Machine-learning estimates.

crystal & symmetry & method & result \\
\hline
Si₀.₆₂₅Ge₀.₂₅Sn₀.₁₂₅/Ge₀.₅₆₂₅Si₀.₄₃₇₅ heterojunction on a (110) Ge substrate & - & ML-HSE06 + spin-orbit coupling & predicted energy gap of Si₀.₆₂₅Ge₀.₂₅Sn₀.₁₂₅ 0.81 eV \\
GaCrCl₂F & P4/mmm, #123 & ML-r²SCAN+U & hole eff. mass (ab plane) 1.64 m0 \\